A fitted model's guesses for real and hypothetical materials.

compound, symmetry, method, remark, result
amorphous lutetium hafnium tin oxide (Lu0.68Hf0.19Sn0.13O1.66), -, ML-r2SCAN meta-GGA, a learned potential made the glass, ε(0) 16.2
Cs6SCl, C2/m, ML-r2SCAN meta-GGA, -, rigidity modulus 3.60 GPa